Surrogate-model predictions

When P6/mmm SrAg5(10-10) on top of I4/mmm WSi2(001) is calculated with ML-r2SCAN+rVV10, the work of separation per unit area is 2.11 J/m^2.